CdPt₂Nd₂ (P4/mbm)
functional: ML-DFT (r2SCAN)
phonon-limited resistivity at 300 K: 43.7 μΩ cm